Estimates, from a fitted model

Columns: ML-estimated bulk modulus [GPa]; ML-estimated formation enthalpy [eV/atom]
Y2P7Pt12 is 189 -0.77
MoFe is 246 0.02
Al0.8Co1.264Ni5.056W0.88 is 216 -0.20
SiGeSe3 is 21.8 -0.44
Zn6Mo2C13O12 is 51 -0.81
Nb0.8Mo0.2 (Im-3m, no. 229) is 185 -0.06
NiIr (Fm-3m, no. 225) is 273 0.02
TbPPt3 is 171 -1.06
Ta4GeO11 is 183 -2.87
K6NaMn3PF18 is 47.4 -3.10
CaN is 65 -0.83
YbTmGe is 65 -0.83
Hf2AlC0.11N0.89 is 175 -1.13
YTi6Sn6 is 104 -0.52
CePt3 is 171 -0.94
Ba0.92Ni4Sb5.06Sn6.94 is 85 -0.32
Sc2Ni is 83 -0.38
Ti2Si2Ge3 is 132 -0.47
Fe3NbC is 221 -0.20
NaFe0.47Mn0.53AsN4 is 56 -0.01
K7Ba3Re2F21 is 36.1 -3.21
K2SbBr3F2 is 15.8 -1.88
Gd1.95Nd0.05O3 is 133 -3.78
P4/nmm Li2SiAsO5 is 81 -2.41
Na0.63Ba0.46Fe0.37Ti0.54Si2O6 is 111 -3.00
Cs0.83Fe1.5824Mn0.1376Se2 is 21.9 -0.78
LaCrN3 is 165 -1.02
chromium arsenate is 93 -1.83
Rb3Cd2Sn2Br5Cl6 is 15.7 -1.44
W0.74Mo0.26B2 is 325 -0.34
CoTe1.598Se0.282 is 84 -0.27
Mg2Pd3SiS10 is 48.2 -0.72